Surrogate-model predictions

- Pb(111) on ZrO2(001) (tetragonal zirconia structure): ML-estimated r²SCAN+rVV10 (remark: this method failed a lab check: a work of adhesion's change between two substrates) work of separation W_sep 0.44 J/m2
- film of Hf (10-10) on Zr9S2 (001): ML-estimated r²SCAN+rVV10 work of separation W_sep 3.68 J/m2
- film of ZrN (100) on Sr2Ge (010): ML-estimated r²SCAN+rVV10 (remark: this method failed a lab check: work of separation) work of separation W_sep 1.1 J/m2
- F-43m BeS(110) on Pa-3 MgTe2(110): ML-estimated r²SCAN+rVV10 work of separation W_sep 0.4 J/m2
- La (001) on anti-CdI2-type Ta2C (0001): ML-estimated r²SCAN+rVV10 (remark: this method has passed no lab check, and failed one on pairs that react) work of separation W_sep 2.95 J/m2
- film of NbAs (101) on TaP (103): ML-estimated r²SCAN+rVV10 work of separation W_sep 2.12 J/m2
- Fd-3m YRh2(110) on Fm-3m HfO2(110): ML-estimated r²SCAN+rVV10 (remark: this method failed a lab check: work of separation) work of separation W_sep 2.43 J/m2
- film of Hf5Si3 (10-10) on BaPd (010): ML-estimated r²SCAN+rVV10 work of separation W_sep 1.84 J/m2
- film of V3Si (100) on LuN (100): ML-estimated r²SCAN+rVV10 (remark: this method failed a lab check: work of separation) work of separation W_sep 2.59 J/m2
- film of NbB (010) on NiSb (10-10): ML-estimated r²SCAN+rVV10 work of separation W_sep 2.93 J/m2
- film of Fe (110) on Ag2F (01-11): ML-estimated r²SCAN+rVV10 work of separation W_sep 2.44 J/m2
- Pm-3m Cu3Au(111) on P4/mbm Ta3B2(111): ML-estimated r²SCAN+rVV10 work of separation W_sep 3.8 J/m2
- P42/mnm IrO2(100) on P4/mmm CuAu(101): ML-estimated r²SCAN+rVV10 work of separation W_sep 1.83 J/m2
- film of TiAl3 (101) on LuVO4 (110): ML-estimated r²SCAN+rVV10 (remark: this method failed a lab check: work of separation) work of separation W_sep 1.92 J/m2
- Cmcm HfGe2(010) on P6/mmm ZrB2(0001): ML-estimated r²SCAN+rVV10 work of separation W_sep 4.67 J/m2
- film of CaTi2O4 (001) on hexagonal BN (0001): ML-estimated r²SCAN+rVV10 (remark: this method failed a lab check: work of separation) work of separation W_sep 0.75 J/m2
- film of TiN (100) on Cu2ZnSnS4 (100): ML-estimated r²SCAN+rVV10 (remark: this method failed a lab check: work of separation) work of separation W_sep 1.01 J/m2
- film of Nb4N5 (001) on Zr3GeO8 (001): ML-estimated r²SCAN+rVV10 (remark: this method failed a lab check: work of separation) work of separation W_sep 1.75 J/m2
- film of HfSi2 (010) on TlBiS2 (10-11): ML-estimated r²SCAN+rVV10 (remark: this method failed a lab check: work of separation) work of separation W_sep 1.53 J/m2
- film of TiSe2 (0001) on Er2O2Se (0001): ML-estimated r²SCAN+rVV10 (remark: this method failed a lab check: work of separation) work of separation W_sep 0.37 J/m2
- C2/m Nb2Se(001) on Fm-3m Pb(111): ML-estimated r²SCAN+rVV10 work of separation W_sep 0.8 J/m2
- Cu3Au(111) on MoO2(100) (tugarinovite structure): ML-estimated r²SCAN+rVV10 (remark: this method has passed no lab check, and failed one on pairs that react) work of separation W_sep 1.65 J/m2
- film of Al (110) on Ru (10-10): ML-estimated r²SCAN+rVV10 work of separation W_sep 4.24 J/m2
- Im-3m Mo(100) on Fd-3m Pd13Te3(100): ML-estimated r²SCAN+rVV10 work of separation W_sep 4.99 J/m2